# Output of a DFT surrogate for known or invented materials (not first-principles results)

amorphous SiO₂–HfO₂ dielectric stack incorporating a layer of Nb–C–O with cation fractions of 75% Nb and 25% C by ML-r2SCAN (remark: a learned potential made the glass; this method failed a lab check; the HfO2 is largely crystalline) -> ΔVt -0.29 V
amorphous SiO₂–HfO₂ dielectric stack incorporating a layer of Ba–Te–O with cation fractions of 75% Ba and 25% Te by ML-r2SCAN (remark: a learned potential made the glass; this method failed a lab check; the HfO2 is largely crystalline) -> ΔVt -1.19 V
amorphous SiO2/HfO2 with an oxide layer of 75% Sr and 25% Ga by ML-r2SCAN (remark: a learned potential made the glass; this method failed a lab check; the HfO2 is largely crystalline) -> ΔVt -0.89 V
amorphous SiO₂–HfO₂ dielectric stack incorporating a layer of U–Y–O with cation fractions of 75% U and 25% Y by ML-r2SCAN (remark: a learned potential made the glass; this method failed a lab check; the HfO2 is largely crystalline) -> ΔVt -0.20 V
amorphous SiO₂–HfO₂ dielectric stack incorporating a layer of Ag–Pa–O with cation fractions of 50% Ag and 50% Pa by ML-r2SCAN (remark: a learned potential made the glass; this method failed a lab check; the HfO2 is largely crystalline) -> ΔVt -0.59 V
amorphous SiO₂–HfO₂ dielectric stack incorporating a layer of Tb–Sn–O with cation fractions of 50% Tb and 50% Sn by ML-r2SCAN (remark: a learned potential made the glass; this method failed a lab check; the HfO2 is largely crystalline) -> ΔVt -0.22 V
amorphous SiO₂–HfO₂ dielectric stack incorporating a layer of Ce–Ta–O with cation fractions of 50% Ce and 50% Ta by ML-r2SCAN (remark: a learned potential made the glass; this method failed a lab check; the HfO2 is largely crystalline) -> ΔVt -0.44 V
amorphous SiO₂–HfO₂ dielectric stack incorporating a layer of Ag–Tl–O with cation fractions of 50% Ag and 50% Tl by ML-r2SCAN (remark: a learned potential made the glass; this method failed a lab check; the HfO2 is largely crystalline) -> ΔVt -1.01 V
amorphous SiO₂–HfO₂ dielectric stack incorporating a layer of Gd–W–O with cation fractions of 75% Gd and 25% W by ML-r2SCAN (remark: a learned potential made the glass; this method failed a lab check; the HfO2 is largely crystalline) -> ΔVt -0.31 V
amorphous SiO₂–HfO₂ dielectric stack incorporating a layer of Yb–C–O with cation fractions of 75% Yb and 25% C by ML-r2SCAN (remark: a learned potential made the glass; this method failed a lab check; the HfO2 is largely crystalline) -> ΔVt -0.26 V
a-SiO₂/neodymium oxide/a-HfO₂ heterostructure by ML-r2SCAN (remark: a learned potential made the glass; this method failed a lab check; the HfO2 is largely crystalline) -> ΔVt -0.57 V
amorphous SiO₂–HfO₂ dielectric stack incorporating a layer of Be–Lu–O with cation fractions of 75% Be and 25% Lu by ML-r2SCAN (remark: a learned potential made the glass; this method failed a lab check; the HfO2 is largely crystalline) -> ΔVt -0.03 V
a-SiO₂/germanium oxide/a-HfO₂ heterostructure by ML-r2SCAN (remark: a learned potential made the glass; this method failed a lab check; the HfO2 is largely crystalline) -> ΔVt -0.06 V
amorphous SiO2/HfO2 with an oxide layer of 75% Mg and 25% Be by ML-r2SCAN (remark: a learned potential made the glass; this method failed a lab check; the HfO2 is largely crystalline) -> ΔVt -0.26 V
amorphous SiO₂–HfO₂ dielectric stack incorporating a layer of Nb–Sn–O with cation fractions of 75% Nb and 25% Sn by ML-r2SCAN (remark: a learned potential made the glass; this method failed a lab check; the HfO2 is largely crystalline) -> ΔVt -0.22 V
amorphous SiO₂–HfO₂ dielectric stack whose Li–La–O interlayer contains 10.9×10¹⁴ cations per square centimetre (50% Li and 50% La) by ML-r2SCAN (remark: a learned potential made the glass; this method failed a lab check; the HfO2 is largely crystalline) -> ΔVt -0.78 V